Wherever a method is named below, the value is a machine-learned estimate of what it would give, not a calculation or measurement. Some random noise has been added.

We report the ML-HSE06 binding energy (positive if they attract) (between neutral defects) for a B-for-Ga substitution complexed with a Na interstitial defect in monoclinic Ga2O3 as 2.0 eV.
The ML-HSE06 functional places the pairwise binding energy for substitutional hafnium on the W site as a nearest neighbour of arsenic occupying one Se site in ML WSe2 (remark: all defects neutral) at 0.8 eV.
Within the ML-HSE06 approximation, the binding energy (positive if they attract) (between neutral defects) for the zinc–calcium complex (Zn_i–Ca_Sr) in tetragonal SrTiO3 takes the value 1.5 eV.
With ML-HSE06, the defect-pair binding energy for ML MoSe2 containing substitutional phosphorus on the Se site and an added oxygen atom on top of the layer as nearest neighbours (remark: all defects neutral) is 2.69 eV.
The ML-HSE06 number for the pair binding energy (positive means attraction) for neutral pair from neutral constituents of Bi on Ga's site next to Co on Ga's site in wurtzite GaN (P63mc) is about 1.48 eV.
[ML-HSE06] The pair binding energy for neutral defects (> 0 is attractive) for Be on Hf's site next to interstitial W in HfO2 (Pca21) is 7.4 eV.
The pair binding energy for neutral pair from neutral constituents (positive if bound) that ML-HSE06 assigns to the tin-antimony pair (Sn_Ce–Sb_O) in ceria (CeO₂) (Fm3̄m, #225) is 4.4 eV.
ML-HSE06 | a Bi substitutional on Sc paired with a Ta substitutional on Sc in cubic scandium oxide (Ia-3) | complex binding energy for neutral defects (positive = bound) | 0.70 eV
Density functional theory with ML-HSE06 puts the binding energy (positive if they attract) (between neutral defects) for the Bi_{Ga}-Zr_{Ga} complex in gallium phosphide at 0.9 eV.
For the E_b (neutral defects, positive = bound) of the Sn_Ti–Cu_i complex in rutile titania (P4_2/mnm, tetragonal), ML-HSE06 yields 0.3 eV.
We consider the Cu–C complex (Cuᵢ–C_{S}) in molybdenite (MoS₂) (P6₃/mmc), for which the ML-HSE06 binding energy (positive if they attract) (between neutral defects) is 1.7 eV.
If ML-HSE06 is used for the Cr interstitial next to substitutional Sb on the O site (Cr_i–Sb_O) in α-SnO (P4/nmm), the resulting complex binding energy (neutral defects, > 0 is attractive) is about 0.4 eV.
What does ML-HSE06 give for the pairing energy (> 0 is attractive) for neutral defects of Bi on Al's site next to interstitial vanadium in α-Al2O3 (R-3c)? 1.1 eV.
We report the ML-HSE06 binding energy (positive if they attract) (between neutral defects) for a vacancy of C next to interstitial W in 3C-SiC (F-43m) as 4.7 eV.
Within the ML-HSE06 approximation, the pair stabilization energy (energy saved by combining two neutral defects into a neutral complex) for an added platinum atom on top of the layer next to substitutional arsenic on the S site in ML MoS2 takes the value 2.31 eV.
With ML-HSE06, the binding energy (positive if they attract) (between neutral defects) for the scandium–hydrogen complex (Sc(Ge)–H(i)) in rutile GeO2 is 3.3 eV.
